{"compound": "Cs3LiIr4O8", "space_group": "P31m, no. 157", "system": "Cl_O", "method": "ML-HSE06", "remark": "further charges may be stable", "(+1/0) donor level above the valence band [eV]": 1.0}
{"compound": "GaAl3P4", "space_group": "P-43m, no. 215", "system": "Si_Ga", "method": "ML-HSE06", "remark": "further charges may be stable", "(+1/0) donor level above the valence band [eV]": 2.2}
{"compound": "SiC (silicon carbide)", "space_group": "P63mc, no. 186", "system": "F_C", "method": "ML-r2SCAN", "remark": "further charges may be stable", "(+1/0) donor level above the valence band [eV]": 2.5}
{"compound": "Pd3P2S8 (palladium thiophosphate)", "space_group": "P-3m1, no. 164", "system": "Li_i", "method": "ML-DD-RSH-CAM", "remark": "further charges may be stable", "(+1/0) donor level above the valence band [eV]": 2.6}
{"compound": "Cs2CeO3", "space_group": "Cmc21, no. 36", "system": "v_O", "method": "ML-HSE06", "remark": "further charges may be stable", "(+1/0) donor level above the valence band [eV]": 3.3}
{"compound": "HgMg3Te4", "space_group": "P-43m", "system": "Ca on Hg's site", "method": "ML-r2SCAN+rVV10 with HSE06 band edges", "remark": "further charges may be stable", "(+1/0) donor level above the valence band [eV]": 0.0}
{"compound": "CaSe (calcium selenide)", "space_group": "Fm-3m, no. 225", "system": "P_Se", "method": "ML-r2SCAN+rVV10 with HSE06 band edges", "remark": "further charges may be stable", "(+1/0) donor level above the valence band [eV]": 0.3}
{"compound": "YSb3O9", "space_group": "P21/m, no. 11", "system": "Se_Sb", "method": "ML-HSE06", "remark": "further charges may be stable", "(+1/0) donor level above the valence band [eV]": 2.4}
{"compound": "Ba3SrO4", "space_group": "Cmmm", "system": "Pd on Ba's site", "method": "ML-HSE06", "remark": "further charges may be stable", "(+1/0) donor level above the valence band [eV]": 0.7}
{"compound": "Ba4Sn3O10", "space_group": "I4/mmm, no. 139", "system": "Cl_O", "method": "ML-HSE06", "remark": "further charges may be stable", "(+1/0) donor level above the valence band [eV]": 3.1}
{"compound": "Ga6Ge5", "space_group": "P3_121", "system": "substitutional Nd impurity at the Ge site", "method": "ML-DD-RSH-CAM", "remark": "further charges may be stable; 4f levels left out", "(+1/0) donor level above the valence band [eV]": 0.4}
{"compound": "KRb₃Ru₂O₆ (potassium rubidium ruthenium oxide)", "space_group": "P1, no. 1", "system": "Dy incorporated on the Ru sublattice", "method": "ML-r2SCAN with HSE06 band edges", "remark": "further charges may be stable; 4f levels left out", "(+1/0) donor level above the valence band [eV]": 0.9}
{"compound": "SrMg2As2", "space_group": "P-3m1", "system": "Dy on Sr's site", "method": "ML-r2SCAN+rVV10 with HSE06 band edges", "remark": "further charges may be stable; 4f levels left out", "(+1/0) donor level above the valence band [eV]": 1.9}
{"compound": "Ca4CdO5", "space_group": "I4/m, no. 87", "system": "v_O", "method": "ML-HSE06", "remark": "further charges may be stable", "(+1/0) donor level above the valence band [eV]": 2.8}
{"compound": "Zn3Te2Se", "space_group": "Cc, no. 9", "system": "Cu_Zn", "method": "ML-r2SCAN+rVV10 with HSE06 band edges", "remark": "further charges may be stable", "(+1/0) donor level above the valence band [eV]": 0.0}
{"compound": "zircon-type gadolinium vanadate", "system": "vanadium on the Gd site", "method": "ML-r2SCAN with HSE06 band edges", "remark": "further charges may be stable", "(+1/0) donor level above the valence band [eV]": 2.3}